Cr migration by the vacancy mechanism in Cr4Ga [I4/m] (path: the easiest) was studied in ML-r²SCAN on a learned potential's paths, where its migration energy barrier equals 1.40 eV.

Y vacancy (V_Y) diffusion in AlFeY3S7 [P6_3, hexagonal] (ion charge: 1, path: the easiest) was studied in ML-HSE06 on a learned potential's paths, where its migration energy barrier equals 1.43 eV.

Within ML-r²SCAN on a learned potential's paths, migration of the In interstitial in In [P6_3/mmc, hexagonal] (path: the easiest) is found to have a migration energy barrier of 0.01 eV.

Within ML-r²SCAN on a learned potential's paths, Fe vacancy (V_Fe) diffusion in FeTaP2O8 [C2/m, monoclinic] (ion charge: 2, path: the easiest) is found to have a migration energy barrier of 1.37 eV.

Mn vacancy (V_Mn) diffusion in SnMn3 [P6_3/mmc, hexagonal] (path: the easiest) was studied in ML-r²SCAN on a learned potential's paths, where its migration energy barrier equals 0.74 eV.

Ba vacancy (V_Ba) diffusion in Ga3Fe2Ba [Cmcm, orthorhombic] (path: the easiest) was studied in ML-r²SCAN on a learned potential's paths, where its migration energy barrier equals 0.88 eV.

Migration of the Al interstitial in Al3InAs4 [P-43m, cubic] (ion charge: 3, path: the easiest) was studied in ML-r²SCAN on a learned potential's paths, where its migration energy barrier equals 1.40 eV.

Al vacancy (V_Al) diffusion in Al2AsP [P-4m2, tetragonal] (ion charge: 3, path: the easiest) was studied in ML-r²SCAN on a learned potential's paths, where its migration energy barrier equals 1.66 eV.

Within ML-r²SCAN on a learned potential's paths, migration of the Ra interstitial in TiZrRa2O6 [Fm-3m, cubic] (ion charge: 2, path: the easiest) is found to have a migration energy barrier of 0.32 eV.

Zn migration by the vacancy mechanism in ZnRh2O4 [I41md] (charge: 2, path: the easiest) was studied in ML-HSE06 on a learned potential's paths, where its migration energy barrier equals 0.42 eV.

Within ML-r²SCAN on a learned potential's paths, Zn vacancy (V_Zn) diffusion in Sn3Zn5 [Cmmm, orthorhombic] (path: the easiest) is found to have a migration energy barrier of 0.32 eV.

Migration of the F interstitial in HgCaCsF5 [Pm-3m, cubic] (ion charge: -1, path: the easiest) was studied in ML-HSE06 on a learned potential's paths, where its migration energy barrier equals 0.35 eV.

Within ML-HSE06 on a learned potential's paths, Nd vacancy (V_Nd) diffusion in NdSrO4B [Pnma, orthorhombic] (ion charge: 2, path: the easiest) is found to have a migration energy barrier of 2.36 eV.

Within ML-r²SCAN on a learned potential's paths, Ge vacancy (V_Ge) diffusion in GeZrO3 [Pmmm, orthorhombic] (ion charge: 2, path: the easiest) is found to have a migration energy barrier of 1.33 eV.

Migration of the Ga interstitial in Ga6Pa3Sc14Zr [P-3m1, trigonal] (path: the easiest) was studied in ML-r²SCAN on a learned potential's paths, where its migration energy barrier equals 0.88 eV.

Mg vacancy (V_Mg) diffusion in MgTm2Se4 spinel (ion charge: 2, path: the easiest) was studied in ML-r²SCAN+rVV10 on a learned potential's paths, where its migration energy barrier equals 0.86 eV.

Within ML-HSE06 on a learned potential's paths, Na vacancy (V_Na) diffusion in InHg2NaTe4 [I-42m, tetragonal] (ion charge: 1, path: the easiest) is found to have a migration energy barrier of 0.77 eV.

Pd migration by the vacancy mechanism in BaPdSb [P63/mmc] (path: the easiest) was studied in ML-r²SCAN on a learned potential's paths, where its migration energy barrier equals 1.20 eV.

Within ML-HSE06 on a learned potential's paths, Be migration by the vacancy mechanism in BeV2O4 [I41/a] (charge: 2, path: the easiest) is found to have a migration energy barrier of 1.12 eV.

Within ML-HSE06 on a learned potential's paths, Ag vacancy (V_Ag) diffusion in InAgSe2 [I-42d, tetragonal] (ion charge: 1, path: the easiest) is found to have a migration energy barrier of 0.58 eV.

Within ML-r²SCAN on a learned potential's paths, Li migration by the vacancy mechanism in LiNbSiO5 [P21/c] (charge: 2, path: the easiest) is found to have a migration energy barrier of 1.22 eV.

Migration of the Sc interstitial in Sc2SeO2 [Immm, orthorhombic] (ion charge: 3, path: the easiest) was studied in ML-r²SCAN+rVV10 on a learned potential's paths, where its migration energy barrier equals 1.58 eV.

Within ML-r²SCAN on a learned potential's paths, Ta vacancy (V_Ta) diffusion in Hf5Ta6 [P6_3/mmc, hexagonal] (path: the easiest) is found to have a migration energy barrier of 1.31 eV.

Migration of the Al interstitial in OsAlSrO6 [P312, trigonal] (ion charge: 2, path: the easiest) was studied in ML-HSE06 on a learned potential's paths, where its migration energy barrier equals 0.92 eV.